compound  space group  functional  remark  result
K (110) on top of MgF$_2$ (100) (rutile structure)  -  ML-r2SCAN+rVV10 with HSE06 band edges  -  n-type Schottky barrier 0.9 eV
LiSnSO$_2$  C222$_1$  ML-HSE06  -  estimated E$_{gap}$ 2.2 eV
Ca$_2$Rh$_5$Al$_4$  Fmmm  ML-r2SCAN  -  estimated E$_{gap}$ 0.0 eV
P-3m1 PtSe2(0001) on P-3m1 Ba5Nb4O15(0001)  -  ML-r2SCAN+rVV10 with HSE06 band edges  this method failed a lab check  n-type Schottky barrier 2.5 eV